Estimates from a network trained on simulations for known or invented materials (not calculations).

With ML-r²SCAN+rVV10 with HSE06 band edges, we obtain for the P2/c zinc tungstate (110)/F-43m boron nitride (110) interface a VBO (ZnWO₄ relative to BN) of -1.55 eV.

With ML-r²SCAN+rVV10 with HSE06 band edges, we obtain for the P6₃mc cadmium selenide (10-10)/Pnma calcium stannate (010) interface a VBO (CdSe relative to CaSnO₃) of 1.99 eV.

With ML-r²SCAN+rVV10 with HSE06 band edges, we obtain for P-3m1 SnSe2(0001) on P63mc ZnO(11-20) a VBO (SnSe₂ relative to ZnO) of 0.11 eV.

With ML-r²SCAN+rVV10 with HSE06 band edges, we obtain for the Fm-3m thorium dioxide (111)/Pnnm indium monosulfide (101) interface a VBO (ThO₂ relative to InS) of -2.22 eV.

With ML-r²SCAN+rVV10 with HSE06 band edges, we obtain for P63/mmc BN(0001) on Ibam Na3AgO2(001) a VBO (BN relative to Na₃AgO₂) of -3.59 eV.

Calculations on I-42d AgInTe2(001) on C2/m SrBi2O4(100), fit 2 with ML-r²SCAN+rVV10 with HSE06 band edges yield a VBO (AgInTe₂ relative to SrBi₂O₄) of 0.80 eV.

Calculations on the Fm-3m hafnium oxide (111)/I4/mmm K₂HgO₂(001) interface with ML-r²SCAN+rVV10 with HSE06 band edges yield a VBO (HfO₂ relative to K₂HgO₂) of -3.91 eV.

Calculations on the R-3m barium hexafluorogermanate (11-20)/I-42d silver aluminum sulfide (101) interface with ML-r²SCAN+rVV10 with HSE06 band edges yield a VBO (BaGeF₆ relative to AgAlS₂) of -5.01 eV.

With ML-r²SCAN+rVV10 with HSE06 band edges, we obtain for R-3 ZnGeO3(0001) on P63mc AlN(0001)A a VBO (ZnGeO₃ relative to AlN) of -1.80 eV.

With ML-r²SCAN+rVV10 with HSE06 band edges, we obtain for the R-3m ScAlCO(01-12)/P2₁/c lanthanum oxyorthosilicate (10-1) interface a VBO (ScAlCO relative to La₂SiO₅) of 3.94 eV.

With ML-r²SCAN+rVV10 with HSE06 band edges, we obtain for the Pm-3m thallium chloride (110)/R-3m sodium yttrium sulfide (10-14) interface a VBO (TlCl relative to NaYS₂) of -0.25 eV.

Calculations on the Pnma yttrium orthoaluminate (001)/P4/nmm Bi₂OS₂(001) interface, coincidence cell 2 with ML-r²SCAN+rVV10 with HSE06 band edges yield a VBO (YAlO₃ relative to Bi₂OS₂) of -2.25 eV.